- Mg4Al9Ga3SnC3N20 [P21/c]: ML-r²SCAN E_form -1.0 eV/atom